Estimates, from a fitted model

Columns: ML-estimated elastic constant C33 [GPa]; ML-estimated hardness H [GPa]; ML-estimated bulk modulus [GPa]; ML-estimated volume per atom [Å^3]
CrCoO₂ = 400 8.9 175 10.19
PtBi₄O₈ = 180 4.48 87 14.87
Gd4V6Co = 130 2.99 74 19.54
S₀.₉₇Se₀.₀₃ = 42 0.53 9.8 25.8
TiP₀.₁₉₇B₁.₇₇₃ = 440 26.6 229 9.08
Eu₃Au₄ = 90 1.73 54 25.5
Cs₄AlC₅O₁₁ = 52 2.81 30.1 17.40
Cd₃Mo₂Pd₃O₁₃ = 160 5.0 98 13.43
trigonal Ni₀.₇Mn₀.₃O₂H₂ (P3̄m1) = 76 3.06 58 8.02
Rb₃LiCr₂O₈ = 50 1.97 27.5 17.24
PtF2 = 150 2.74 106 13.64
germanium carbide = 410 24.4 198 11.92
PAuO₄ = 71 5.0 26.8 14.07
Nd₀.₇Sm₀.₃ = 61 0.58 34.1 33.8
Ag₉F₁₇ = 67 1.65 52 13.78